Surrogate-model predictions for real and hypothetical materials (not calculations)

compound, method, remark, conduction-band offset (Al0.4375Ga0.5625As minus In0.5625Ga0.4375As) [eV]
In0.5625Ga0.4375As/Al0.4375Ga0.5625As on In0.5Ga0.5P(001), ML-HSE06 with spin–orbit coupling, this method failed a lab check, 0.77